Estimates for ideal, clean interfaces

Formula, Method, Remark, Result
NbSe₂(0001)/HfSi(001) interface, surrogate r²SCAN+rVV10, -, work of interfacial separation 1.28 J/m2
Ca(111)/Pd₃Te₂(110) interface, surrogate r²SCAN+rVV10, -, work of interfacial separation 2.37 J/m2
RuO₂(101)/Bi(011̄2) interface, surrogate r²SCAN+rVV10, -, work of interfacial separation 0.92 J/m2
LuIr₂(100)/cubic BN(100) interface, surrogate r²SCAN+rVV10, this method failed a lab check: work of separation, work of interfacial separation 3.72 J/m2
MoB₂(101̄4)/Ti₃AlC₂(0001) interface, surrogate r²SCAN+rVV10, -, work of interfacial separation 4.77 J/m2
F-43m GaSb(111)A on F-43m CuI(111)A, surrogate r²SCAN+rVV10, -, work of interfacial separation 0.53 J/m2
monoclinic BiVO₄(010)/Cs₂ZrCl₆(110) interface, surrogate r²SCAN+rVV10, -, work of interfacial separation 0.25 J/m2
Au(001) bonded to TiB(101), surrogate r²SCAN+rVV10, "this method has passed no lab check, and failed one on pairs that react", work of separation (WoS) 3.12 J/m2
YNi₂(110)/TiRu(110) interface, surrogate r²SCAN+rVV10, -, work of interfacial separation 4.15 J/m2
I4/mcm Pt3Ge(211) on Pm-3m VIr3(110), surrogate r²SCAN+rVV10, -, work of interfacial separation 4.58 J/m2
Ta(110) bonded to Al₂SiO₅(001), surrogate r²SCAN+rVV10, this method failed a lab check: a work of adhesion's change between two substrates, work of separation (WoS) 1.61 J/m2
HoAs(100)/Ir₃Ge₇(100) interface, surrogate r²SCAN+rVV10, -, work of interfacial separation 1.52 J/m2